Predictions of a model fitted to DFT for possibly hypothetical materials:

With ML-r²SCAN with HSE06's shift, we obtain for amorphous Sn<sub>0.71</sub>Ga<sub>0.14</sub>Bi<sub>0.15</sub>O<sub>1.86</sub> (remark: a learned potential made the glass; this method failed a lab check) an estimated Tauc band gap of 2.63 eV.